Estimates from a network trained on simulations for materials that may not exist (not calculations)

## Sc3Mn2Al9W9 (P4/mmm)
ML-DFT (r2SCAN) results
C13: 103 GPa

## Hf9MgZr3FeCo10 (P3m1)
ML-DFT (r2SCAN) results
crystal binding energy relative to isolated atoms: 5.57 eV per atom